{"formula": "rhombohedral Sc4Ge3S12", "sg": "R3c", "xc": "ML-r²SCAN", "valence-band separation Ev1 − Ev2 [eV]": 0.004}